ML estimates for real and hypothetical materials.

| formula | space group | case | functional | remark | result |
|---|---|---|---|---|---|
| P-1 HfZrO4(101) [baddeleyite (-101)] on Pbam Ca2SnO4(010) | - | - | ML-r2SCAN+rVV10 | - | shortest interfacial contact distance 2.0 Å |
| tetragonal Bi$_{2}$Rh$_{3}$GeSi$_{4}$ | P$\bar{4}$m2 | - | ML-DFT (r2SCAN) | - | absorption cross section per unit volume of a small sphere in water from 400 to 700 nm 14 μm²/μm³ |
| orthorhombic Mn$_{5}$Sb (manganese antimonide) | Cmmm | - | ML-DFT (r2SCAN) | - | compressional wave velocity 4.3 km/s |
| Ga$_{0.5625}$Al$_{0.4375}$As/ZnSe heterostructure grown on GaAs(110) | - | - | ML-HSE06 + spin-orbit coupling | - | estimated E$_{g}$(first layer) 1.9 eV |
| triclinic AlGe$_{2}$TaO$_{6}$ | P1 | - | ML-r2SCAN+U | - | maximum phonon frequency 892 cm⁻¹ |
| Ca5Al2Au | I4/mcm | - | ML-DFT (r2SCAN) | - | reflectivity for light of wavelength 650 nm 64 % |
| amorphous Zr39Ta22Zn22Ti17 oxide | - | - | ML-r2SCAN+rVV10 | a learned potential made the glass | average cation coordination 5.8 |
| rhombohedral LuKO$_{2}$ (lutetium potassium oxide) | R$\bar{3}$m | (11$\bar{2}$0) facet, from the bulk band edges | ML-DFT (r2SCAN) | - | electron affinity χ -0.7 eV |